## BaSiOF$_{4}$ in Pbcm, orthorhombic, temperature: 300 K
ML-r2SCAN meta-GGA results
tunnelling percent of conductivity: 13.2